Properties predicted by machine learning (not simulated directly).

At the ML-r2SCAN level, ZrSrO₂Se in P4mm, tetragonal shows a shear modulus μ of 38.3 GPa.
According to ML-r²SCAN+U, GaFeNiZnO₅ in P3m1, trigonal has a shear modulus μ of 65 GPa.
At the ML-r²SCAN+U level, V₄Al₃Dy₃O₁₈ in P2₁/m, monoclinic shows a shear modulus μ of 87 GPa.
According to ML-r²SCAN+rVV10, GaBiP₂Te₆ in R3, rhombohedral has a shear modulus μ of 11.5 GPa.
At the ML-r²SCAN+rVV10 level, CrCu₂Te₄ in P4̄2m, tetragonal shows a shear modulus μ of 13.3 GPa.
At the ML-r2SCAN level, Al₄Co₅Ge in P4/mmm, tetragonal shows a shear modulus μ of 110 GPa.
At the ML-r²SCAN+rVV10 level, VNa₃Se₄ in I4̄2d, tetragonal shows a shear modulus μ of 6.5 GPa.
At the ML-r2SCAN level, HfSc₇La₈O₂₄ in P1̄, triclinic shows a shear modulus μ of 78 GPa.
At the ML-PBEsol level, CrW₈ in R3̄, rhombohedral shows a shear modulus μ of 151 GPa.
According to ML-r2SCAN, TaMoN in P31m has a shear modulus μ of 166 GPa.
According to ML-r2SCAN, Ca5Co3Si10W2 in I4/mmm has a shear modulus μ of 62 GPa.
According to ML-r2SCAN, Ga₂La₂Ge in Cmcm, orthorhombic has a shear modulus μ of 46.9 GPa.